Machine-learning estimates (not first-principles results)

Ca₈LaY₃Pa₄O₂₄ (P6₃mc)
functional: ML-DFT-HSE06
predicted band gap: 4.95 eV

TaMo2Te5I (Pmmn), (011) surface
functional: ML-DFT-r2SCAN
surface energy: 0.19 J/m2

amorphous Y53Zr40Nb7 oxide
functional: ML-r²SCAN with HSE06's shift
remark: a learned potential made the glass; this method failed a lab check
predicted Tauc gap: 4.75 eV

VMnAs (101) (P4/nmm)
functional: ML-DFT-r2SCAN
work function: 3.94 eV

Tl₄SrTeSe₂ (I4/mcm), Te_Sr defect
functional: ML-DFT-HSE06
remark: further charges may be stable
transition level above valence band (+1/0): 0.08 eV

Ca₈Zr₅W₂O₂₄ (Pbam)
functional: ML-DFT-r2SCAN
formation energy: -3.32 eV/atom

Y₃ReSi₁₀BP (P6₃/mmc)
functional: ML-DFT-r2SCAN
predicted band gap: 0.00 eV

NiTh(BO3)2 (R-3)
functional: ML-r²SCAN+U and HSE06
electronic permittivity: 3.50

Sc₃CoGa₃ (C2/m)
functional: ML-DFT-r2SCAN
plasma frequency: 2.10 eV

cubic MgSe(100) covered by rutile IrO₂(110), lattice match 2
functional: ML-r²SCAN+rVV10 with HSE06 band edges
remark: this method failed a lab check
electron barrier: 1.69 eV

SePt₁₀As₆ (100) (Pnma)
functional: ML-DFT-r2SCAN
adsorption energy of H by r2SCAN: -0.36 eV

Y₃Hf₉Re₄Pd (P2/m)
functional: ML-DFT-r2SCAN
bulk modulus: 116 GPa